Properties predicted by machine learning for materials that may not exist:

ML-r2SCAN+rVV10 gives R-3m Bi2Se3(0001) on Fm-3m SrO(100) (remark: this method failed a lab check) a W_sep of 0.36 J/m².
ML-r2SCAN+rVV10 gives the cubic LaS(100)/monoclinic As2Te3(201) interface (remark: this method failed a lab check) a W_sep of 1.25 J/m².
ML-r2SCAN+rVV10 predicts that the cubic PtAl(111)/tetragonal TiAl(101) interface, coincidence cell 3 (remark: this method failed a lab check) has a W_sep of 3.79 J/m².
ML-r2SCAN+rVV10 gives the hexagonal AuSn(0001)/B1 MgO(100) interface (remark: this method failed a lab check) a W_sep of 0.61 J/m².
ML-r2SCAN+rVV10 predicts that P21 HfZrO4(001) [ferroelectric hafnia (100)] on Pm-3m RbHgF3(110), fit 2 (remark: this method failed a lab check) has a W_sep of 1.47 J/m².
ML-r2SCAN+rVV10 predicts that the CsCl-type ErMg(110)/fcc Cu(111) interface (remark: this method failed a lab check) has a W_sep of 2.96 J/m².
ML-r2SCAN+rVV10 gives Fm-3m ThN(100) on R-3c GaBO3(10-11), fit 2 (remark: this method failed a lab check) a W_sep of 2.04 J/m².
ML-r2SCAN+rVV10 predicts that Fm-3m GdSb(100) on R-3m SrNiF6(11-20) (remark: this method failed a lab check) has a W_sep of 2.74 J/m².
ML-r2SCAN+rVV10 predicts that the body-centered cubic Nb(110)/cubic LaS(100) interface (remark: this method failed a lab check) has a W_sep of 1.86 J/m².
ML-r2SCAN+rVV10 predicts that the tetragonal W2B(211)/CdI2-type PdTe2(0001) interface (remark: this method failed a lab check) has a W_sep of 2.12 J/m².
ML-r2SCAN+rVV10 gives the cubic PbSe(100)/tetragonal CuGaS2(103) interface (remark: this method failed a lab check) a W_sep of 0.55 J/m².
ML-r2SCAN+rVV10 predicts that the spinel ZnRh2O4(110)/cubic Ge(100) interface (remark: this method failed a lab check) has a W_sep of 2.56 J/m².
ML-r2SCAN+rVV10 predicts that Fm-3m K2SiF6(110) on Cmc21 Ca3Ti2O7(100) (remark: this method failed a lab check) has a W_sep of 0.47 J/m².
ML-r2SCAN+rVV10 gives I-43d Bi4Ge3O12(110) on Pnma Ni3B(001) (remark: this method failed a lab check) a W_sep of 2.02 J/m².
ML-r2SCAN+rVV10 predicts that the cubic ScPt3(100)/orthorhombic SrGa2Te4(010) interface (remark: this method failed a lab check) has a W_sep of 1.47 J/m².
ML-r2SCAN+rVV10 predicts that the cubic TiRu(110)/cubic GaAs(100) interface (remark: this method failed a lab check) has a W_sep of 2.88 J/m².
ML-r2SCAN+rVV10 predicts that the α-SrTa2O6(100)/orthorhombic Si2CN4(100) interface (remark: this method failed a lab check) has a W_sep of 1.56 J/m².
ML-r2SCAN+rVV10 gives the cubic RuSi(100)/orthorhombic GdAlO3(100) interface (remark: this method failed a lab check) a W_sep of 1.57 J/m².
ML-r2SCAN+rVV10 predicts that the orthorhombic Ru5Si3(110)/cubic BaSnO3(110) interface (remark: this method failed a lab check) has a W_sep of 2.31 J/m².
ML-r2SCAN+rVV10 predicts that the triclinic In4Sn3O12(001)/cubic Ge(111) interface (remark: this method failed a lab check) has a W_sep of 1.79 J/m².
ML-r2SCAN+rVV10 predicts that the tetragonal TiAl3(112)/4H SiC(11-20) interface (remark: this method failed a lab check) has a W_sep of 3.27 J/m².
ML-r2SCAN+rVV10 gives P63cm YInO3(10-10) on R-3m Bi2GeTe4(0001) (remark: this method failed a lab check) a W_sep of 0.42 J/m².
ML-r2SCAN+rVV10 gives P-3m1 TiSe2(0001) on P-3m1 HfS2(0001) (remark: this method failed a lab check) a W_sep of 0.28 J/m².
ML-r2SCAN+rVV10 predicts that the hexagonal Ti2AlC(0001)/rhombohedral Sr2NI(0001) interface, coincidence cell 2 (remark: this method failed a lab check) has a W_sep of 1.00 J/m².
ML-r2SCAN+rVV10 gives the tetragonal Hf2Si(101)/monoclinic In6S7(101) interface (remark: this method failed a lab check) a W_sep of 2.40 J/m².
ML-r2SCAN+rVV10 gives the rhombohedral Bi2Se3(0001)/cubic Si(100) interface, coincidence cell 2 (remark: this method failed a lab check) a W_sep of 1.00 J/m².
ML-r2SCAN+rVV10 predicts that Fm-3m Al(111) on Pnna SnWO4(100), fit 2 (remark: this method failed a lab check) has a W_sep of 0.87 J/m².
ML-r2SCAN+rVV10 gives the rhombohedral Ca2AsI(10-14)/monoclinic NdSe2(100) interface (remark: this method failed a lab check) a W_sep of 0.76 J/m².
ML-r2SCAN+rVV10 predicts that the cubic LiCl(100)/cubic InSb(100) interface (remark: this method failed a lab check) has a W_sep of 0.21 J/m².
ML-r2SCAN+rVV10 gives the cubic RbH(110)/wurtzite-stannite Cu2MgSiS4(110) interface (remark: this method failed a lab check) a W_sep of 0.74 J/m².
ML-r2SCAN+rVV10 gives Fm-3m CaS(100) on P63/mmc Ti2AlN(0001) (remark: this method failed a lab check) a W_sep of 1.71 J/m².
ML-r2SCAN+rVV10 gives the tetragonal BaSrTi2O6(100) [perovskite (110)]/cubic ZnSe(110) interface (remark: this method failed a lab check) a W_sep of 0.99 J/m².